Ba2Rh3AuSn4 [P-4m2, no. 115] by ML-r2SCAN → absorptive part of the interband relative permittivity at 1.25 eV 21.3